{"compound": "WSi₂(110) (I4/mmm) on a CaH₂(001) (Pnma) substrate", "method": "ML-r²SCAN+rVV10", "remark": "this method failed a lab check", "work of separation per unit area [J/m²]": 1.52}
{"compound": "KCl(100) (Fm-3m) on a SiO₂(101) (P4₁2₁2) substrate", "method": "ML-r²SCAN+rVV10", "remark": "this method failed a lab check", "work of separation per unit area [J/m²]": 1.04}
{"compound": "Fm-3m SrF2(111) on Pm-3m SrTiO3(110)", "method": "ML-r²SCAN+rVV10", "remark": "this method failed a lab check", "work of separation per unit area [J/m²]": 1.09}
{"compound": "Fm-3m TiN(100) on Im-3m Ta(110)", "method": "ML-r²SCAN+rVV10", "remark": "this method failed a lab check", "work of separation per unit area [J/m²]": 2.89}